TiNbSn$_8$Mo [P$\bar{3}$m1, trigonal] was studied in ML-r2SCAN, where its elastic stiffness constant C$_{11}$ equals 170 GPa. Within ML-r2SCAN, Pd3Ru2In3 [C2/m] is found to have an elastic stiffness constant C$_{11}$ of 233 GPa. SmPdTl [P$\bar{6}$2m, hexagonal] was studied in ML-r2SCAN, where its elastic stiffness constant C$_{11}$ equals 124 GPa. Ta$_4$GaSi [P4/mcc, tetragonal] was studied in ML-r2SCAN, where its elastic stiffness constant C$_{11}$ equals 360 GPa. CsNa$_3$ZrSbP$_2$ [P6$_3$/mmc, hexagonal] was studied in ML-r2SCAN+rVV10, where its elastic stiffness constant C$_{11}$ equals 71 GPa. Within ML-r2SCAN, Zr3Mn2Ru [P4/mmm] is found to have an elastic stiffness constant C$_{11}$ of 192 GPa. CaHI [P4/nmm, tetragonal] was studied in ML-r2SCAN+rVV10, where its elastic stiffness constant C$_{11}$ equals 72 GPa. Within ML-r2SCAN, TiPd$_2$ [P$\bar{3}$1m, trigonal] is found to have an elastic stiffness constant C$_{11}$ of 254 GPa. Bi(TaO3)3 [P21/c] was studied in ML-r2SCAN+rVV10, where its elastic stiffness constant C$_{11}$ equals 235 GPa. Sr$_3$CuMn$_2$O$_8$ [P4mm, tetragonal] was studied in ML-r2SCAN+U and HSE06, where its elastic stiffness constant C$_{11}$ equals 271 GPa. Hf$_3$Al$_6$GaN$_8$ [P4$_2$/m, tetragonal] was studied in ML-r2SCAN, where its elastic stiffness constant C$_{11}$ equals 344 GPa. Within ML-r2SCAN, ZnTiTa$_2$O$_8$ [P2, monoclinic] is found to have an elastic stiffness constant C$_{11}$ of 314 GPa. Ca$_7$Co$_6$Sb$_{23}$ [P$\bar{3}$m1, trigonal] was studied in ML-r2SCAN, where its elastic stiffness constant C$_{11}$ equals 116 GPa. Within ML-r2SCAN+rVV10, GeSe [P3m1, trigonal] is found to have an elastic stiffness constant C$_{11}$ of 96 GPa. Within ML-r2SCAN, In$_3$BiB$_3$ [I$\bar{4}$3m, cubic] is found to have an elastic stiffness constant C$_{11}$ of 140 GPa. Cs$_2$Fe$_2$CuTePt$_2$ [P4mm, tetragonal] was studied in ML-r2SCAN, where its elastic stiffness constant C$_{11}$ equals 76 GPa.